Machine-learning estimates, not calculations

estimated HSE06 gives a vacancy–vacancy defect pair (V_{Hf}–V_{Hf}) in ferroelectric orthorhombic HfO₂ (remark: shallow levels aren't counted) a (-4/-8) thermodynamic transition level below the conduction band edge of 3.51 eV.
surrogate r2SCAN gives migration of the Br interstitial in AlN (+3 charge state) a migration barrier of 1.94 eV.
ML-HSE06 gives a Ge–O defect pair (Ge_{Ga}–O_{As}) in GaAs a binding energy of the complex (Ge_{Ga}• + O_{As}′ → (Ge_{Ga}-O_{As})×, positive if bound) of 1 eV.
ML-HSE06 gives vacancy-mediated Co diffusion on the Si sublattice in 4H-SiC (#186) (-1 charge state) a migration barrier of 4.07 eV.
ML-estimated HSE06 gives a Be–Ga defect pair (Be_{W}–Ga_{W}) in 2H-WS₂ (#194) a binding energy of the complex (Be_{W}× + Ga_{W}′ → (Be_{W}-Ga_{W})′, positive if bound) of 0.58 eV.
ML-estimated r2SCAN gives S migration by the interstitial mechanism in Y2O3 (Ia-3) (bixbyite, charge -2) a migration barrier of 1.7 eV.
ML-estimated HSE06 predicts that a Fe–Na defect pair (Feᵢ–Naᵢ) in quartz (SiO₂) (#154) has a binding energy of the complex (Feᵢ• + Naᵢ• → (Feᵢ-Naᵢ)••, positive if bound) of -1.05 eV.
estimated HSE06 predicts that a Ca–Fe defect pair (Ca_{Zn}–Feᵢ) in ZnO (remark: shallow levels aren't counted) has a (+3/+2) thermodynamic transition level above the valence band edge of 0.29 eV.
estimated HSE06 predicts that a Sn–Y defect pair (Sn_{In}–Y_{In}) in bixbyite In₂O₃ has a binding energy of the complex (neutral defects, positive if bound) of 0.02 eV.
surrogate HSE06 gives migration of the N interstitial in tetragonal SnO (#129) (-3 charge state) a migration barrier of 1.25 eV.
estimated HSE06 predicts that W migration by the interstitial mechanism in Sc2O3 (Ia-3) (bixbyite, charge +6) has a migration barrier of 2.61 eV.
surrogate HSE06 gives migration of the Cl interstitial in bulk 2H-MoS₂ (#194) (+1 charge state) a migration barrier of 1.27 eV.
ML-HSE06 predicts that a La–Ti defect pair (La_{B}–Ti_{B}) in BN (#216) has a binding energy of the complex (Fermi energy at the conduction band edge, positive if bound) of 0.82 eV.
surrogate HSE06 predicts that migration of the H interstitial in rutile GeO₂ (#136) (-1 charge state) has a migration barrier of 0.71 eV.
ML-estimated HSE06 predicts that a Ge–Re defect pair (Ge_{Ti}–Re_{Ti}) in rutile (TiO₂) (remark: shallow levels aren't counted) has a (+3/+2) thermodynamic transition level above the valence band edge of 2.04 eV.
surrogate HSE06 predicts that C on Zr's site next to Mg on Zr's site in monoclinic ZrO2 (P21/c) has a binding energy of the complex (C_{Zr}× + Mg_{Zr}× → (C_{Zr}-Mg_{Zr})×, positive if bound) of 1.3 eV.